compound, symmetry, system, functional, remark, result
NaTa0.25Sb0.75O3/LaAlO3 on Ba0.5Pb0.5Zr0.5Sn0.5O3(001), -, -, an ML model of a dielectric-dependent hybrid + SOC, this method failed a lab check, VBO (NaTa0.25Sb0.75O3 − LaAlO3) -0.4 eV
1L ZrSe2/Bi(01-12) interface, -, -, ML-r²SCAN+rVV10, -, work of adhesion W_adh for rigid separation 0.4 J/m²
Ba3Y2Ag2O5Te2, Cmc2_1, -, ML-HSE06, -, estimated Eg 2.5 eV
SrCaGeSe4, P2_1, -, ML-r²SCAN+rVV10, -, estimated Eg 2.0 eV
Sc12Nb12Zn12PtRh, R-3, -, ML-r2SCAN, -, ΔHf -0.3 eV/atom
1L HfS2/Ni(100) interface, -, -, ML-r²SCAN+rVV10 with HSE06 band edges, this method failed a lab check, Schottky barrier Φn 0.4 eV
Pbam Ti9Se2(010) on Pn-3m Cu2O(110), -, -, ML-r²SCAN+rVV10, this method failed a lab check, separation work 2.8 J/m²
CaWO4(112)/TiN(001) interface, -, -, ML-r²SCAN+rVV10, this method failed a lab check, ideal work of separation (W_sep) 0.8 J/m²
largely disordered Pb3Ir on amorphous HfO2, -, -, ML-r2SCAN, a learned potential made the glass; this method failed a lab check, WF_eff 4.1 eV
Ti12VIn5, P4/mmm, -, ML-HSE06, -, estimated Eg 0.0 eV
amorphous (SiO2)0.844(B2O3)0.11(La2O3)0.046, -, -, ML-r²SCAN+rVV10, a learned potential made the glass, ΔE_form -3.0 eV/atom
amorphous Si0.56Al0.44O1.526N0.17, -, -, ML-r2SCAN, a learned potential made the glass, static dielectric constant 6.0
SbPSe3, Pnma, (001) surface, ML-r²SCAN+rVV10, -, valence band maximum below the vacuum level 5.2 eV
Hf8Mo12C5, I4_1/a, -, ML-r2SCAN, -, G 110 GPa
UCr2Si2, I4/mmm, "neutral V_{Cr} defect, Cr-rich", ML-r2SCAN, -, E_form 1.7 eV
Ta2O5(111)/Ru(0001) interface, -, -, ML-r²SCAN+rVV10 with HSE06 band edges, -, Schottky barrier Φn 1.2 eV